Machine-learning estimates, not calculations

Compound; Space group; Case; Functional; Result
beta-silicon nitride; -; N-site O neighboring Si-site Sc (O(N)–Sc(Si)); ML-estimated HSE06; binding energy (isolated defects minus complex) for EF = Ev + Eg/2 1.61 eV
α-aluminum oxide; -; Al-site Ba neighboring Al-site Mg (Ba(Al)–Mg(Al)); ML-predicted HSE06; binding energy (isolated defects minus complex) for n-type limit, EF = Ec -0.36 eV
B4 zinc(II) oxide; -; Zn-site Al neighboring O-site C (Al(Zn)–C(O)); ML-predicted HSE06; binding energy (isolated defects minus complex) for (Al(Zn)-C(O))^{+} from Al(Zn)^{+} + C(O)^{0} -0.11 eV
monoclinic zirconium dioxide; -; O-site N neighboring Na at an interstitial site (N(O)–Na(i)); ML-estimated HSE06; binding energy (isolated defects minus complex) for EF = Ev + Eg/2 0.34 eV
alpha-quartz silicon dioxide; No. 154; Si-site Ca neighboring Si-site Na (Ca(Si)–Na(Si)); estimated HSE06; binding energy (isolated defects minus complex) for (Ca(Si)-Na(Si))^{2-} from Ca(Si)^{-} + Na(Si)^{-} 2.08 eV
4H-silicon carbide; No. 186; Si-site Sc neighboring N at an interstitial site (Sc(Si)–N(i)); ML-HSE06; binding energy (isolated defects minus complex) for (Sc(Si)-N(i))^{2-} from Sc(Si)^{-} + N(i)^{-} 0.16 eV
monoclinic HfO2; P21/c; Nb on Hf's site next to Nb on Hf's site; ML-estimated HSE06; binding energy (isolated defects minus complex) for (Nb(Hf)-Nb(Hf))^{-} from Nb(Hf)^{-} + Nb(Hf)^{0} 0.2 eV
cubic yttria; No. 206; Y-site Ba neighboring a vacancy on the Y sublattice (Ba(Y)–V(Y)); surrogate HSE06; binding energy (isolated defects minus complex) for (Ba(Y)-V(Y))^{0} from Ba(Y)^{-} + V(Y)^{+} 1.38 eV
diamond-cubic Ge; Fd-3m; Cl on Ge's site next to interstitial O; surrogate HSE06; binding energy (isolated defects minus complex) for (Cl(Ge)-O(i))^{+} from Cl(Ge)^{+} + O(i)^{0} 0.81 eV
2H-MoS2; P63/mmc; Ca on Mo's site next to F on S's site; surrogate HSE06; binding energy (isolated defects minus complex) for (Ca(Mo)-F(S))^{0} from Ca(Mo)^{-} + F(S)^{+} 1.94 eV
anatase titania; No. 141; Ti-site Si neighboring Li at an interstitial site (Si(Ti)–Li(i)); surrogate HSE06; binding energy (isolated defects minus complex) for EF = Ev + Eg/2 0.23 eV
beta-Ga2O3; C2/m; Ag on Ga's site next to interstitial O; ML-estimated HSE06; binding energy (isolated defects minus complex) for n-type limit, EF = Ec -0.8 eV
zinc-blende InP; F-43m; Si on P's site next to W on In's site; ML-predicted HSE06; binding energy (isolated defects minus complex) for neutral defects 2 eV
wurtzite aluminum nitride; No. 186; N-site P neighboring Cr at an interstitial site (P(N)–Cr(i)); estimated HSE06; binding energy (isolated defects minus complex) for (P(N)-Cr(i))^{0} from P(N)^{0} + Cr(i)^{0} 0.5 eV
bixbyite indium(III) oxide; No. 206; In-site W neighboring vanadium at an interstitial site; ML-HSE06; binding energy (isolated defects minus complex) for neutral defects 0.09 eV
wurtzite gallium(III) nitride; -; Ga-site Na neighboring N-site Te (Na(Ga)–Te(N)); estimated HSE06; binding energy (isolated defects minus complex) for n-type limit, EF = Ec 1.5 eV
CuAu-type InGaAs2; -; Ga-site Mo neighboring In-site Na (Mo(Ga)–Na(In)), an ordered alloy; ML-estimated HSE06; binding energy (isolated defects minus complex) for (Mo(Ga)-Na(In))^{0} from Mo(Ga)^{+} + Na(In)^{-} 0.5 eV
zinc-blende GaP; F-43m; Mg on Ga's site next to O on P's site; surrogate HSE06; binding energy (isolated defects minus complex) for EF = Ev + Eg/2 1.37 eV
tetragonal hafnium orthosilicate (HfSiO4); No. 141; Hf-site Cu neighboring Si-site Sr (Cu(Hf)–Sr(Si)); ML-HSE06; binding energy (isolated defects minus complex) for (Cu(Hf)-Sr(Si))^{5-} from Cu(Hf)^{3-} + Sr(Si)^{2-} -1.17 eV
monoclinic HZO (HfZrO4); No. 7; Hf-site Ag neighboring Hf-site Ti (Ag(Hf)–Ti(Hf)), an ordered alloy; surrogate HSE06; binding energy (isolated defects minus complex) for (Ag(Hf)-Ti(Hf))^{3-} from Ag(Hf)^{3-} + Ti(Hf)^{0} 0.34 eV
rutile SnO2; P42/mnm; S on O's site next to interstitial Li; ML-HSE06; binding energy (isolated defects minus complex) for neutral defects 0.1 eV
diamond cubic silicon; No. 227; Cu at an interstitial site neighboring Cu at an interstitial site (Cu(i)–Cu(i)); ML-HSE06; binding energy (isolated defects minus complex) for (Cu(i)-Cu(i))^{0} from Cu(i)^{0} + Cu(i)^{0} 0.63 eV
h-boron nitride; -; B-site Sc neighboring vanadium at an interstitial site; ML-HSE06; binding energy (isolated defects minus complex) for (Sc(B)-vanadium(i))^{-} from Sc(B)^{0} + vanadium(i)^{-} 2.04 eV
sphalerite-type cadmium telluride; -; Te-site Se neighboring Cd-site Zr (Se(Te)–Zr(Cd)); ML-HSE06; binding energy (isolated defects minus complex) for EF = Ev + Eg/2 0.05 eV